Neither calculated nor measured, every value below is a machine-learned model's estimate of what the named method would find. Some random noise has been added.

At the ML-r²SCAN+rVV10 level, the relaxed work of separation (impurity left on the energetically preferred surface) for the nickel(001)-on-polar orthorhombic hafnia-structured zirconia(100) interface carrying hydrogen impurities at 1.2e15 cm⁻² (remark: this method failed a lab check: a work of adhesion's change between two substrates) is about 1.07 J/m^2.
System: the barium(110)/dinickel silicide (100) boundary decorated with 7.7e14 sulfur atoms per square centimetre (remark: not checked against measurements); functional: ML-DFT-r2SCAN; relaxed work of separation (cost per unit area of detaching the film, with the impurity on the more favourable face): 0.56 J/m^2.
If ML-r²SCAN+rVV10 is used for magnesium oxide (001) covered first with boron at an areal density of 5.7 nm^-2 and then with cobalt aluminide (110) (remark: this method failed a lab check: a work of adhesion's change between two substrates), the resulting work of separation (relaxed separated slabs minus the joined interface, per unit area, with the impurity on its preferred side) is 1.7 J/m^2.
The relaxed adhesion energy (work per area to split the interface, minimized over which surface keeps the impurity) for the platinum(001)-on-lithium oxide (110) interface carrying 13.6 atoms/nm² of zirconium (remark: not checked against measurements), according to ML-DFT-r2SCAN, is 0.36 J/m^2.
When an overlayer of gallium(010) on tungsten disilicide (101) with 3/4 ML of sulfur at the buried interface (remark: not checked against measurements) is treated with ML-DFT-r2SCAN, the relaxed work of adhesion is 0.5 J/m^2.
Question: For an overlayer of indium(101) on yttrium orthoaluminate (100) with 0.45 ML of phosphorus at the buried interface (remark: not checked against measurements), what is the work of separation after relaxation in ML-DFT-r2SCAN? Answer: about 0.7 J/m^2.
The value we adopt for the ML-DFT-r2SCAN relaxed separation work (lower of the values for leaving the impurity on the film or on the substrate) of WSi-terminated pentatungsten trisilicide (110) coated with Al₃Sc(111), with chlorine at a dose of 1.3e15 cm^-2 at the boundary (remark: not checked against measurements) is 1.9 J/m^2.
The relaxed work of adhesion for osmium(0001) in contact with ZrO2-terminated barium zirconate (001) across an interface containing 10.4 atoms/nm² of chlorine (remark: not checked against measurements), according to ML-DFT-r2SCAN, is 0.3 J/m^2.
